Learned estimates of DFT results for materials that may not exist:

We ran ML-r2SCAN meta-GGA on MoNb deposited on a-HfO2 (remark: a learned potential made the glass; this method failed a lab check) and found that its effective work function is 3.78 eV. When crystalline WAl deposited on a-HfSiO4 is calculated with ML-r2SCAN meta-GGA (remark: a learned potential made the glass; this method failed a lab check), the effective work function is 4.11 eV. When Tc3Sc deposited on a-Al2O3, interfacial oxygen 7 nm⁻² is calculated with ML-r2SCAN meta-GGA (remark: a learned potential made the glass; this method failed a lab check), the effective work function is 4.19 eV. We ran ML-r2SCAN meta-GGA on Al3Ag deposited on a-ZrO2 (remark: a learned potential made the glass; this method failed a lab check) and found that its effective work function is 3.61 eV. We ran ML-r2SCAN meta-GGA on PbSn on amorphous HfO2 (remark: a learned potential made the glass; this method failed a lab check) and found that its effective work function is 4.21 eV. We ran ML-r2SCAN meta-GGA on crystalline ReZr deposited on a-Al2O3, interfacial oxygen 4.5 nm⁻² (remark: a learned potential made the glass; this method failed a lab check) and found that its effective work function is 3.62 eV. When Ru3Nb deposited on a-HfO2 is calculated with ML-r2SCAN meta-GGA (remark: a learned potential made the glass; this method failed a lab check), the effective work function is 4.17 eV. When CoAl on amorphous ZrO2 is calculated with ML-r2SCAN meta-GGA (remark: a learned potential made the glass; this method failed a lab check), the effective work function is 3.90 eV. We ran ML-r2SCAN meta-GGA on Pt3Fe on amorphous HfSiO4 (remark: a learned potential made the glass; this method failed a lab check) and found that its effective work function is 5.26 eV. When crystalline NiC deposited on a-HfO2 is calculated with ML-r2SCAN meta-GGA (remark: a learned potential made the glass; this method failed a lab check), the effective work function is 4.43 eV. When crystalline Nb3Ta deposited on a-ZrO2, interfacial oxygen 2 nm⁻² is calculated with ML-r2SCAN meta-GGA (remark: a learned potential made the glass; this method failed a lab check), the effective work function is 3.70 eV. We ran ML-r2SCAN meta-GGA on crystalline MoRe deposited on a-HfO2, interfacial oxygen 7 nm⁻² (remark: a learned potential made the glass; this method failed a lab check) and found that its effective work function is 4.79 eV. When crystalline Zr3TaC4 deposited on a-HfO2 is calculated with ML-r2SCAN meta-GGA (remark: a learned potential made the glass; this method failed a lab check), the effective work function is 4.14 eV. We ran ML-r2SCAN meta-GGA on Be3Ti on amorphous Al2O3 with 4.5 O/nm² between them (remark: a learned potential made the glass; this method failed a lab check) and found that its effective work function is 3.78 eV. When W3Ta deposited on a-ZrO2 is calculated with ML-r2SCAN meta-GGA (remark: a learned potential made the glass; this method failed a lab check), the effective work function is 4.00 eV. When crystalline V3Hf deposited on a-SiO2 is calculated with ML-r2SCAN meta-GGA (remark: a learned potential made the glass; this method failed a lab check), the effective work function is 3.62 eV. When Cr3Ta deposited on a-Al2O3, interfacial oxygen 7 nm⁻² is calculated with ML-r2SCAN meta-GGA (remark: a learned potential made the glass; this method failed a lab check), the effective work function is 4.75 eV. When AgTa deposited on a-Al2O3, interfacial oxygen 4.5 nm⁻² is calculated with ML-r2SCAN meta-GGA (remark: a learned potential made the glass; this method failed a lab check), the effective work function is 4.54 eV. We ran ML-r2SCAN meta-GGA on AuPd deposited on a-HfO2 (remark: a learned potential made the glass; this method failed a lab check) and found that its effective work function is 5.02 eV. When ReZr on amorphous Al2O3 is calculated with ML-r2SCAN meta-GGA (remark: a learned potential made the glass; this method failed a lab check), the effective work function is 3.64 eV. We ran ML-r2SCAN meta-GGA on largely disordered Al3Pb on amorphous Al2O3 (remark: a learned potential made the glass; this method failed a lab check) and found that its effective work function is 3.61 eV. We ran ML-r2SCAN meta-GGA on crystalline Ru3Mo deposited on a-HfO2, interfacial oxygen 7 nm⁻² (remark: a learned potential made the glass; this method failed a lab check) and found that its effective work function is 5.13 eV. We ran ML-r2SCAN meta-GGA on AuBa deposited on a-Al2O3 (remark: a learned potential made the glass; this method failed a lab check) and found that its effective work function is 3.26 eV. When BeAl deposited on a-HfO2 is calculated with ML-r2SCAN meta-GGA (remark: a learned potential made the glass; this method failed a lab check), the effective work function is 3.46 eV.